Machine-learning estimates, not calculations

Q: What does estimated HSE06 hybrid DFT give for a complex of Ga-site C and Ga-site Mo in GaN (remark: shallow levels aren't counted)?
A: The trap level Et − Ev (+2/+1) is 2.22 eV.

Q: What does surrogate HSE06 hybrid DFT give for a complex of Si-site Fe and Fe in an interstitial position in 4H-SiC (remark: shallow levels aren't counted)?
A: The acceptor ionization energy (0/−1) is 2.48 eV.

Q: What does ML-estimated HSE06 hybrid DFT give for a complex of O-site Si and C in an interstitial position in hexagonal La2O3 (remark: shallow levels aren't counted)?
A: The trap level Et − Ev (+2/0) is 3.09 eV.

Q: What does ML-estimated HSE06 hybrid DFT give for a complex of F at a substitutional site and O at a substitutional site in Ge (remark: shallow levels aren't counted)?
A: The acceptor ionization energy (0/−1) is 0.73 eV.

Q: What does ML-predicted HSE06 hybrid DFT give for Ca on B's site next to F on As's site in cubic BAs [F-43m] (remark: shallow levels aren't counted)?
A: The acceptor ionization energy (0/−1) is 1.21 eV.

Q: What does estimated HSE06 hybrid DFT give for a complex of Ga-site Al and Ga-site Cu in GaAs (remark: shallow levels aren't counted)?
A: The trap level Et − Ev (−1/−2) is 0.51 eV.

Q: What does ML-predicted HSE06 hybrid DFT give for a complex of W-site Al and W-site Hf in 2H-WSe2 (remark: shallow levels aren't counted)?
A: The trap level Et − Ev (−1/−2) is 0.55 eV.

Task: estimate the ML-estimated HSE06 hybrid DFT result for a complex of Ti-site Cu and Ti-site Li in anatase TiO2 [I41/amd, tetragonal] (remark: shallow levels aren't counted).
Answer: trap level Et − Ev (−1/−2) 1.4 eV

Task: estimate the estimated HSE06 hybrid DFT result for a complex of Cr in an interstitial position and vanadium in an interstitial position in zincblende SiGe (atomically ordered alloy) (remark: shallow levels aren't counted).
Answer: trap level Et − Ev (+2/+1) 0.29 eV

Task: estimate the ML-HSE06 hybrid DFT result for a complex of Co in an interstitial position and Co in an interstitial position in ZnO (remark: shallow levels aren't counted).
Answer: trap level Et − Ev (+3/+2) 0.77 eV

Task: estimate the estimated HSE06 hybrid DFT result for a complex of Hf-site Ti and Hf-site W in baddeleyite-type HfO2 (remark: shallow levels aren't counted).
Answer: trap level Et − Ev (+2/+1) 2.9 eV

Q: What does ML-estimated HSE06 hybrid DFT give for a complex of Ge-site Al and Ge-site Si in α-quartz GeO2 (remark: shallow levels aren't counted)?
A: The trap level Et − Ev (+1/0) is 0.58 eV.

Task: estimate the ML-estimated HSE06 hybrid DFT result for a complex of Cr in an interstitial position and H in an interstitial position in α-quartz SiO2 [P3221, trigonal] (remark: shallow levels aren't counted).
Answer: acceptor ionization energy (0/−1) 6.6 eV

Q: What does ML-HSE06 hybrid DFT give for a complex of Mo-site Ge and a vacancy on the S sublattice in molybdenite (MoS2) [P63/mmc, hexagonal] (remark: shallow levels aren't counted)?
A: The trap level Et − Ev (−1/−2) is 0.88 eV.

Q: What does surrogate HSE06 hybrid DFT give for a complex of Hf at a substitutional site and C in an interstitial position in Si (remark: shallow levels aren't counted)?
A: The trap level Et − Ev (+1/0) is 0.34 eV.

Q: What does surrogate HSE06 hybrid DFT give for a complex of Si-site Cd and Si-site La in HfSiO4 [I41/amd, tetragonal] (remark: shallow levels aren't counted)?
A: The acceptor ionization energy (0/−1) is 1.42 eV.

Q: What does estimated HSE06 hybrid DFT give for a complex of O on the Zr site and Hf-site Ta in ZrHfO4 [Pc, monoclinic] (atomically ordered alloy) (remark: shallow levels aren't counted)?
A: The trap level Et − Ev (−5/−6) is 5.57 eV.

Task: estimate the ML-estimated HSE06 hybrid DFT result for Na on Al's site next to a vacancy of Al in θ-Al2O3 [C2/m] (remark: shallow levels aren't counted).
Answer: trap level Et − Ev (−4/−5) 3.24 eV

Task: estimate the ML-predicted HSE06 hybrid DFT result for Br on O's site next to interstitial N in cubic Sc2O3 [Ia-3] (remark: shallow levels aren't counted).
Answer: trap level Et − Ev (+3/+2) 1.53 eV

Task: estimate the estimated HSE06 hybrid DFT result for a complex of Zr-site Ag and Zr-site Y in monoclinic ZrO2 (remark: shallow levels aren't counted).
Answer: trap level Et − Ev (−1/−2) 1.26 eV

Task: estimate the ML-HSE06 hybrid DFT result for a complex of Sr-site Li and Ti-site Si in tetragonal TiSrO3 (remark: shallow levels aren't counted).
Answer: acceptor ionization energy (0/−1) 0.41 eV

Task: estimate the ML-predicted HSE06 hybrid DFT result for a complex of Si-site Ge and Si-site Mn in β-Si3N4 (remark: shallow levels aren't counted).
Answer: trap level Et − Ev (−2/−4) 5.41 eV

Q: What does surrogate HSE06 hybrid DFT give for a complex of B-site Al and Mn in an interstitial position in h-BN (remark: shallow levels aren't counted)?
A: The trap level Et − Ev (+2/+1) is 1.61 eV.

Task: estimate the estimated HSE06 hybrid DFT result for a complex of In-site Ca and a vacancy on the In sublattice in bixbyite In2O3 (remark: shallow levels aren't counted).
Answer: trap level Et − Ev (+2/+1) 0.38 eV

Q: What does surrogate HSE06 hybrid DFT give for a complex of Sn-site Al and O-site Te in rutile SnO2 (remark: shallow levels aren't counted)?
A: The trap level Et − Ev (+1/−1) is 1.85 eV.

Task: estimate the estimated HSE06 hybrid DFT result for a complex of Si-site W and a vacancy on the Si sublattice in sinoite (Si2N2O) (remark: shallow levels aren't counted).
Answer: trap level Et − Ev (−1/−2) 3.49 eV

Q: What does ML-HSE06 hybrid DFT give for a complex of N-site I and Al-site Ti in AlN (remark: shallow levels aren't counted)?
A: The trap level Et − Ev (+2/+1) is 3.4 eV.

Q: What does ML-predicted HSE06 hybrid DFT give for a complex of O-site Cl and Ni in an interstitial position in β-Ga2O3 [C2/m, monoclinic] (remark: shallow levels aren't counted)?
A: The trap level Et − Ev (+2/+1) is 2.81 eV.

Task: estimate the estimated HSE06 hybrid DFT result for a complex of Mg-site Ga and Mg-site Sc in MgO (remark: shallow levels aren't counted).
Answer: trap level Et − Ev (+2/0) 5.14 eV